# Neural-network predictions for known or invented materials (not calculations)

Calculations on Cu2BaP2O8 (P21/c) with ML-r2SCAN yield a hole mass of 14.0 m_e.
With ML-r2SCAN+rVV10, we obtain for a film of tetragonal CuGaS2(110) on rhombohedral RbSmSe2(10-14), lattice match 2 (remark: this method failed a lab check) a work of separation of 0.49 J/m².
With ML-r2SCAN, we obtain for Au3Nb/Al2O3 (remark: a learned potential made the glass; this method failed a lab check) an effective work function of 4.68 eV.
With ML-r2SCAN+rVV10 with HSE06 band edges, we obtain for a film of cubic CdTe(110) on tetragonal Zr3GeO8(001) a valence offset (film less substrate) of 3.15 eV.
Calculations on the (001) surface of Pb3Sc4O12 (P-1) (from the bulk band edges) with ML-HSE06 yield an ionization potential of 7.55 eV.
Calculations on ZnInGeGaOx glass (Zn:In:Ge:Ga = 66:13:11:10) with ML-r2SCAN (remark: a learned potential made the glass) yield a static dielectric constant of 12.6.
With ML-r2SCAN, we obtain for Sr2DyOsO6 (P21/c) (at 300 K) an isotopically pure lattice thermal conductivity of 3.6 W/(m K).
Calculations on Mn6Mo2SN3 (P-62m) with ML-r2SCAN yield a resistivity at 300 K of 74 μΩ cm.
Calculations on a solid solution of manganese in copper at a temperature of 450 K with ML-r2SCAN yield a free energy of segregation to grain boundaries of -0.24 eV.
With ML-r2SCAN+rVV10 with HSE06 band edges, we obtain for a film of cubic CaSe(100) on cubic Ge(110), lattice match 2 a valence offset (film less substrate) of -1.65 eV.
With ML-r2SCAN+rVV10 with HSE06 band edges, we obtain for hydrogen on the fluorine site in triclinic Sn2H4BrF11 (P-1) (remark: further charges may be stable) a transition level above valence band (+1/0) of 1.84 eV.
Calculations on α-pentalithium gallate with ML-B3LYP yield a static dielectric constant of 7.3.
Calculations on tetragonal Ba-Sr-Ag compound BaSr4Ag5 (P4/mmm) with ML-r2SCAN yield a plasma frequency of 4.55 eV.
Calculations on a LaNi5 contact to InP(001) with ML-r2SCAN yield an interface energy of -0.94 J/m².
Calculations on the (100) surface plane of monoclinic lead(IV) sulfide (C2/c) with ML-r2SCAN+rVV10 yield an ionization potential of 5.32 eV.
With ML-r2SCAN+rVV10, we obtain for amorphous Si75Al14Ge11 oxide (remark: a learned potential made the glass) a formation energy of -2.84 eV/atom.
Calculations on Si0.7Zr0.3O1.45N0.36/Ge with ML-r2SCAN with hybrid band edges (remark: a learned potential made the glass; this method failed a lab check) yield an electron barrier of 2.97 eV.
With ML-r2SCAN with HSE06 band edges, we obtain for a Sc3CoC4 contact to 3C-SiC(001) (remark: this method failed a lab check) an electron barrier of 0.27 eV.
Calculations on tetragonal Ba5Mn2Ni3Sb10O25 (I-4c2) with ML-r2SCAN yield a formation energy of -1.85 eV per atom.
Calculations on the InP–In0.25Al0.75As heterointerface, strained to InAs (110) with ML-HSE06 + spin-orbit coupling (remark: this method failed a lab check) yield an electron barrier from the first layer into the second of 0.43 eV.
Calculations on indium on the osmium site in cubic OsIn6Ge2S9 (Fm-3m) with ML-HSE06 (remark: further charges may be stable) yield a transition level above valence band (0/-1) of 0.82 eV.
With ML-r2SCAN, we obtain for In3V/ZrO2 (remark: a learned potential made the glass; this method failed a lab check) an effective work function of 4.01 eV.
Calculations on hexagonal Tc(10-11)/rhombohedral CuAlO2(01-12) with ML-r2SCAN+rVV10 with HSE06 band edges (remark: this method failed a lab check) yield an electron barrier of 1.63 eV.
With ML-r2SCAN with HSE06's shift, we obtain for SiAlMgTiOx glass (Si:Al:Mg:Ti = 66:16:10:8) (remark: a learned potential made the glass; this method failed a lab check) an estimated Tauc gap of 4.65 eV.